A machine-learned model estimated all of the following values to approximate the stated functional; they are not calculations or measurements. Some random noise has been added.

Checked the surrogate r²SCAN+rVV10 impurity-modified work of separation for a film of Cu (001) on Pd2Si (11-21) with 0.19 ML of N at the interface (remark: this method has passed no lab check, and failed one on pairs that react) and got about 2.5 J/m^2.
The short answer is that the surrogate HSE06 hybrid DFT binding energy (neutral defects, positive if bound) for a Li dopant on a Si site next to a Ni dopant on a Si site in zinc-blende SiGe (ordered alloy) is 0.4 eV.
Within surrogate HSE06 hybrid DFT, the pairing energy (neutral defects, > 0 is attractive) for Ge on Mg's site next to interstitial N in MgO (Fm-3m) comes to about 4.16 eV.
The surrogate r2SCAN meta-GGA functional places the separation energy per unit area (after relaxation, impurity kept on the side that minimizes the energy) for Mo (110) on Mo-terminated SrMoO3 (001) with an amount of F equivalent to 0.44 ML trapped beneath the film (remark: not checked against measurements) at 1.05 J/m^2.
Entry for a nearest-neighbor V_Si–In_Ge pair in zinc blende GeSi (F-43m, no. 216, chemically ordered alloy): surrogate HSE06 hybrid DFT binding energy (positive if they attract) (between neutral defects) = about 1.7 eV.
Checked the surrogate HSE06 hybrid DFT binding energy (> 0 is attractive) for neutral defects for Nb in an interstitial position paired with Au in an interstitial position (Nbᵢ–Auᵢ) in alpha-quartz SiO₂ and got about 3.74 eV.
We consider Bi on the Si sublattice at the interface of Si (111) with an overlayer of LaGe (remark: an idealized interface), for which the surrogate r2SCAN meta-GGA segregation energy (negative when the best interface site is more stable than a site inside the semiconductor) is -2.0 eV.
Note on a cluster of one In and two N substituted next to a vacancy in Ge: total association energy (energy released when the vacancy and all dopants come together, all species neutral) with surrogate HSE06 hybrid DFT is 4.3 eV.
If surrogate r²SCAN+rVV10 is used for Ag (001) on β-gallia-structured Ga2O3 (100) with 10.0 atoms/nm² of C between them (remark: this method failed a lab check: a work of adhesion's change between two substrates), the resulting impurity-modified work of separation is about 0.3 J/m^2.
The entry for the complex formed when a single B interstitial joins a single ZnV defect in Ge (remark: all defects neutral) records the surrogate HSE06 hybrid DFT binding energy of the added interstitial as 4.8 eV.
When As on a host lattice site located at the SiGe (001)/Mo2C (ζ-Fe2N type) boundary (remark: an idealized interface) is treated with surrogate r2SCAN meta-GGA, the segregation energy per dopant atom is about -0.93 eV.
The surrogate r²SCAN+rVV10 functional places the work of separation (relaxed separated slabs minus the joined interface, per unit area, with the impurity on its preferred side) for Pd (111) in contact with ZnWO4 (010) across an interface containing F at an areal density of 2.2 nm^-2 (remark: this method failed a lab check: a work of adhesion's change between two substrates) at 0.82 J/m^2.
Question: For the (Bi_{C}–Cl_{i}) defect complex in 4H-SiC, what is the binding energy Eb (energy released on pairing) for neutral pair from neutral constituents in surrogate HSE06 hybrid DFT? Answer: 2.3 eV.
